ML-r²SCAN+rVV10 gives TiPtGe(100) [F$\bar{4}$3m] on BaZnOS(010) [Cmcm] (remark: this method failed a lab check) a work of separation (WoS) of 1.11 J m⁻².

ML-r²SCAN+rVV10 gives CoSi(100) [P2$_1$3] on Sr$_2$Ru$_3$O$_{10}$(100) [C2/m] (remark: this method failed a lab check) a work of separation (WoS) of 2.01 J m⁻².